Surrogate-model predictions

Calculations on Fm-3m TiC(100) deposited on Pbam Ti9Se2(010) with ML-estimated r2SCAN+rVV10 yield a W_sep of 2.46 J m⁻².
Calculations on P-31m PbSb2O6(10-12) deposited on Pna21 ZnGeN2(010) with ML-estimated r2SCAN+rVV10 yield a W_sep of 1.79 J m⁻².
With ML-estimated r2SCAN+rVV10, we obtain for Fm-3m CaO(100) deposited on P63/mmc BaNiO3(11-20) a W_sep of 0.82 J m⁻².
With ML-estimated r2SCAN+rVV10, we obtain for Pm-3m YZn(100) deposited on Pnma BeAl2O4(100) (remark: this method failed a lab check: work of separation) a W_sep of 2.23 J m⁻².
With ML-estimated r2SCAN+rVV10, we obtain for Pm-3m Ti3AlN(100) deposited on Fm-3m ScAs(100) a W_sep of 1.69 J m⁻².
Calculations on P4/mmm TiAlN2(001) [rock salt (100)] deposited on P-3m1 Co2AlSi2(01-11) with ML-estimated r2SCAN+rVV10 yield a W_sep of 2.26 J m⁻².
Calculations on P-6m2 MoP(10-11) deposited on Im-3m Ta(100) with ML-estimated r2SCAN+rVV10 yield a W_sep of 4.37 J m⁻².
With ML-estimated r2SCAN+rVV10, we obtain for P-3m1 TiSe2(0001) on P63/mmc Zr(0001) a W_sep of 2.51 J m⁻².